Estimates from a network trained on simulations (not simulated directly).

ML-HSE06 gives the (10-2) surface of C4H4Bi4O2Zn (P21/c) (from the bulk band edges) a VBM depth below vacuum of 4.52 eV.
ML-r2SCAN+U predicts that C20H28CoNa2O26 (#2) has an estimated band gap of 2.41 eV.
ML-r2SCAN with HSE06 band edges gives a N dopant on a S site in Cu6Hg3As4S12 (#146) (remark: further charges may be stable) a charge-state transition level (1-/0) referenced to the VBM of 0.02 eV.
ML-r2SCAN+rVV10 gives melt-quenched amorphous B2O3-CaO-TiO2 (molar ratio 27.4:36.9:35.7) (remark: a learned potential made the glass) an E-modulus of 71 GPa.
ML-r2SCAN predicts that Y and Ti on each other's sites in YTi2Al5 (I4/mmm) (charge: 0) has an antisite pair formation energy (nearby sites) of 1.16 eV.
ML-r2SCAN gives Y5Mo2C7 (#65) a bulk elastic modulus of 141 GPa.
ML-LDA gives Sc4S3 (#65) a ΔE_f of -1.87 eV atom⁻¹.
ML-r2SCAN predicts that Hf4TlGaPbC2 (#75) has a shear modulus μ of 69 GPa.